Estimates, from a fitted model

ML-estimated highest phonon frequency [cm⁻¹]:
Ba7Nd2Mg2Sb4O22: 740
AlGd3O6: 730
Si2MoRu3W: 400
Ca1.94Mn0.06Bi2O2Se3: 520
YAgCs2Br6: 200
Co0.9Ni0.1CN2: 2000
Cu2Zn0.71Co0.29SnS4: 360
CuSn2O10P2: 1200
Hf2GeSe2S4: 370
GdNbB4: 820
CuC2N2: 2400
Co1.33Rh1.67O4: 620
Pd2NiY4BaO12: 670
CuK2Cl4: 320
Rh3Ni2B2: 590
Cr2GeS8: 500
TiNb2C3: 660
Rb2Br4Pd: 240
LiAg3W2O6: 790
Mo15Ag2La2Se20: 300
ErSbO4: 780
IrAgSbO5: 760
Cd3YCa3As2P3: 280
CrK(PSe3)2 [P2/c]: 510
MgHO2 [P21/c, monoclinic]: 3000
FeTePb2O6: 710
ScNaTe2O6: 780
In2CuN3: 650
LaHO2: 2600
Ba3Ga0.02Fe0.98Ir2O8.5: 690
CaO2: 900
GaMg3Li2O8: 770